Estimated by a model fitted to DFT

Within ML-HSE06, a C-on-Ge substitution next to a Sn-on-Ge substitution (C_{Ge}–Sn_{Ge}) in α-quartz GeO2 (space group P3_121) is found to have a binding energy of the complex (neutral defects, positive = bound) of 0.3 eV.

Within ML-estimated HSE06, a substitutional N atom next to a substitutional Pd atom (N_{Si}–Pd_{Si}) in Si is found to have a binding energy of the complex (N_{Si}× + Pd_{Si}′ → (N_{Si}-Pd_{Si})′, positive = bound) of 1.78 eV.

A Sr-on-B substitution next to the F interstitial (Sr_{B}–F_{i}) in h-BN was studied in ML-HSE06 (remark: shallow levels aren't counted), where its (2+/+) level relative to the valence band maximum equals 0.3 eV.

A C-on-As substitution next to a Re-on-Ga substitution (C_{As}–Re_{Ga}) in GaAs was studied in estimated HSE06, where its binding energy of the complex (neutral defects, positive = bound) equals 0.99 eV.

Within ML-predicted HSE06, S migration by the interstitial mechanism in AlAs (space group F-43m) (zinc-blende, charge +1) is found to have a migration barrier of 1.38 eV.

Within ML-HSE06, Sn on Ge's site next to interstitial K in diamond-cubic Ge (space group Fd-3m) is found to have a binding energy of the complex (Sn_{Ge}× + K_{i}• → (Sn_{Ge}-K_{i})•, positive = bound) of 0.06 eV.

A B-on-La substitution next to the Li interstitial (B_{La}–Li_{i}) in hexagonal La2O3 (space group P-3m1) was studied in surrogate HSE06, where its binding energy of the complex (B_{La}′′ + Li_{i}′ → (B_{La}-Li_{i})′′′, positive = bound) equals 1.5 eV.

A Ge-on-C substitution next to a C interstitial (Ge_{C}–C_{i}) in 4H-SiC (space group P6_3mc) was studied in ML-estimated HSE06 (remark: shallow levels aren't counted), where its (−/2−) level's depth below the conduction band minimum equals 0.18 eV.

Be on Hf's site next to Zr on Hf's site in monoclinic HfO2 (space group P21/c) was studied in estimated HSE06, where its binding energy of the complex (Be_{Hf}• + Zr_{Hf}× → (Be_{Hf}-Zr_{Hf})•, positive = bound) equals 0.14 eV.

Na on Al's site next to Sn on Al's site in α-Al2O3 (space group R-3c) was studied in ML-HSE06, where its binding energy of the complex (Na_{Al}′ + Sn_{Al}• → (Na_{Al}-Sn_{Al})×, positive = bound) equals 0.79 eV.

Within ML-predicted r2SCAN, Al-vacancy-assisted migration of Al-site Cd in AlN (q=-4) is found to have a migration barrier of 2.4 eV.

Within ML-estimated HSE06, an As-on-Si substitution next to a B-on-Si substitution (As_{Si}–B_{Si}) in Si2N2O (space group Cmc2_1) (remark: shallow levels aren't counted) is found to have a (+/0) level relative to the valence band maximum of 0.34 eV.

A C-on-Cu substitution next to a P-on-O substitution (C_{Cu}–P_{O}) in cuprite Cu2O was studied in ML-predicted HSE06, where its binding energy of the complex (C_{Cu}• + P_{O}× → (C_{Cu}-P_{O})•, positive = bound) equals 1.82 eV.

Within estimated HSE06, a P-on-Zr substitution next to the vanadium interstitial in monoclinic ZrO2 is found to have a binding energy of the complex (P_{Zr}′ + vanadium_{i}′ → (P_{Zr}-vanadium_{i})′′, positive = bound) of 2.11 eV.

Within estimated HSE06, a Ge-on-Ga substitution next to a Ga interstitial (Ge_{Ga}–Ga_{i}) in GaN (remark: shallow levels aren't counted) is found to have a (4+/2+) level relative to the valence band maximum of 1.35 eV.

Within estimated HSE06, Si on Zr's site next to interstitial K in HfZrO4 (space group Pc) (an ordered alloy) (remark: shallow levels aren't counted) is found to have a (+/0) level's depth below the conduction band minimum of 0.63 eV.

Within surrogate r2SCAN, interstitial As diffusion in Y2O3 (space group Ia-3) (bixbyite, q=+1) is found to have a migration barrier of 1.06 eV.

Mo on Ga's site next to a vacancy of Ga in β-Ga2O3 (space group C2/m) was studied in estimated HSE06, where its binding energy of the complex (Mo_{Ga}• + V_{Ga}′′ → (Mo_{Ga}-V_{Ga})′, positive = bound) equals 2.31 eV.

A K-on-Ga substitution next to a S-on-O substitution (K_{Ga}–S_{O}) in InGaZnO4 (space group P2/m) (an ordered alloy) was studied in ML-predicted HSE06, where its binding energy of the complex (E_F = E_v + E_g/2, positive = bound) equals 1.81 eV.

Within ML-estimated HSE06, an As-on-N substitution next to a Hf-on-Si substitution (As_{N}–Hf_{Si}) in β-Si3N4 (remark: shallow levels aren't counted) is found to have a (−/2−) level relative to the valence band maximum of 4.61 eV.

An I-on-Te substitution next to a Mg-on-Zn substitution (I_{Te}–Mg_{Zn}) in ZnTe was studied in surrogate HSE06, where its binding energy of the complex (I_{Te}• + Mg_{Zn}× → (I_{Te}-Mg_{Zn})•, positive = bound) equals 0.21 eV.

Within ML-HSE06, a Hf-on-Sn substitution next to a Zn-on-Sn substitution (Hf_{Sn}–Zn_{Sn}) in rutile SnO2 is found to have a binding energy of the complex (p-type limit, E_F = E_v, positive = bound) of 0.32 eV.

Within estimated HSE06, Zr on Hf's site next to a vacancy of Si in HfSiO4 (space group I41/amd) (remark: shallow levels aren't counted) is found to have a (2+/+) level's depth below the conduction band minimum of 7.15 eV.

Within estimated HSE06, a substitutional Bi atom next to a substitutional Ge atom (Bi_{C}–Ge_{C}) in diamond (C) (remark: shallow levels aren't counted) is found to have a (+/0) level relative to the valence band maximum of 3.21 eV.

Be on Ge's site next to a vacancy of Si in zinc-blende SiGe (space group F-43m) (an ordered alloy) was studied in ML-predicted HSE06, where its binding energy of the complex (neutral defects, positive = bound) equals 1.49 eV.

Within estimated HSE06, the Li interstitial next to the N interstitial (Li_{i}–N_{i}) in ZnO is found to have a binding energy of the complex (Li_{i}• + N_{i}• → (Li_{i}-N_{i})••, positive = bound) of -0.19 eV.